Calculated results with some random noise added

## beta-silicon carbide, nearest-neighbor B_C–B_Si pair
approximate HSE06 results
charge-state transition level (0/−1) under the CBM: 1 eV